Estimated by a model fitted to DFT

crystal	functional	remark	work of separation W<sub>sep</sub> [J/m^2]
Ta<sub>2</sub>B(001) [I4/mcm]/ZnGa<sub>2</sub>O<sub>4</sub>(100) [Fd-3m] interface	ML-estimated r²SCAN+rVV10	this method failed a lab check: work of separation	4.26
TaP(101) [I4<sub>1</sub>md]/Pb(100) [Fm-3m] interface	ML-estimated r²SCAN+rVV10	-	1.65
Tl2PtCl6(110) [Fm-3m] covered by Ca3SiO(001) [Pnma]	ML-estimated r²SCAN+rVV10	-	1.65
ZrSi<sub>2</sub>(010) [Cmcm]/Ca<sub>2</sub>Ta<sub>2</sub>O<sub>7</sub>(100) [Fd-3m] interface	ML-estimated r²SCAN+rVV10	this method failed a lab check: work of separation	1.61
Fm-3m Co(111) on Pm-3m LaPb3(111)	ML-estimated r²SCAN+rVV10	-	2.46
C54-structured TiSi<sub>2</sub>(001) covered by Pd(001)	ML-estimated r²SCAN+rVV10	this method has passed no lab check, and failed one on pairs that react	4.47
NiSi<sub>2</sub>(110) [Fm-3m]/Ag<sub>2</sub>BaS<sub>2</sub>(0001) [P-3m1] interface	ML-estimated r²SCAN+rVV10	this method failed a lab check: work of separation	0.98
P63/mmc V2AlC(0001) on Im-3m V(100)	ML-estimated r²SCAN+rVV10	-	4.59
ThIr<sub>5</sub>(0001) [P6/mmm]/IrO<sub>2</sub>(100) [P4<sub>2</sub>/mnm] interface	ML-estimated r²SCAN+rVV10	-	3.72
RhTe(10-10) [P6<sub>3</sub>/mmc]/PdCoO<sub>2</sub>(01-12) [R-3m] interface	ML-estimated r²SCAN+rVV10	-	0.9
HfTe<sub>2</sub>(0001) [P-3m1]/Tc(0001) [P6<sub>3</sub>/mmc] interface	ML-estimated r²SCAN+rVV10	-	1.37
VIr<sub>3</sub>(100) [Pm-3m]/Gd<sub>2</sub>BiO<sub>2</sub>(101) [I4/mmm] interface	ML-estimated r²SCAN+rVV10	-	2.68
O-terminated PdCoO<sub>2</sub>(0001) covered by Sr(001)	ML-estimated r²SCAN+rVV10	this method has passed no lab check, and failed one on pairs that react	4.45
AlF<sub>3</sub>(10-11) [R-3c]/BeO<sub>2</sub>H<sub>2</sub>(001) [P2<sub>1</sub>2<sub>1</sub>2<sub>1</sub>] interface	ML-estimated r²SCAN+rVV10	-	1.11
Nb<sub>3</sub>S<sub>4</sub>(10-10) [P6<sub>3</sub>/m]/Hf(0001) [P6<sub>3</sub>/mmc] interface	ML-estimated r²SCAN+rVV10	-	2.67
KSmS<sub>2</sub>(10-14) [R-3m]/SrS<sub>2</sub>(001) [I4/mcm] interface	ML-estimated r²SCAN+rVV10	-	0.5